| Crystal | Theory | Remark | VBM of the first layer relative to the second layer [eV] |
|---|---|---|---|
| Al0.8125Ga0.1875P/In0.1875Al0.8125As0.8125P0.1875 on In0.1875Al0.8125As(001) | ML-HSE06 with spin–orbit coupling | this method failed a lab check | -0.17 |
| In0.4375Ga0.5625As0.625P0.375/GaAs on GaAs(001) | ML-HSE06 with spin–orbit coupling | this method failed a lab check | -0.04 |
| Al0.1875Ga0.8125N/In0.1875Al0.8125N on Mg0.25Zn0.75O(0001) | ML-HSE06 with spin–orbit coupling | this method failed a lab check | 0.22 |
| In0.4375Ga0.5625Sb/AlAs0.3125Sb0.6875 on In0.125Al0.875Sb(001) | ML-HSE06 with spin–orbit coupling | this method failed a lab check | 0.51 |
| InGaP (In content 43.75%)/ZnMgSe (Zn content 68.75%) heterojunction grown on Al₀.₅Ga₀.₅P(001) | ML-HSE06 with spin–orbit coupling | this method failed a lab check | 0.63 |
| AlP/Al₀.₄₃₇₅Ga₀.₅₆₂₅As₀.₅Sb₀.₅ heterojunction grown on InP(001) | ML-HSE06 with spin–orbit coupling | this method failed a lab check | -0.85 |
| InAlAs (In content 62.5%)/Hg₀.₁₈₇₅Cd₀.₁₂₅Mg₀.₆₈₇₅Se heterojunction grown on InAs(001) | ML-HSE06 with spin–orbit coupling | this method failed a lab check | 1.02 |
| ZnCdSe (Zn content 43.75%)/AlAsSb (Sb content 43.75%) heterojunction grown on ZnTe(001) | ML-HSE06 with spin–orbit coupling | this method failed a lab check | -0.87 |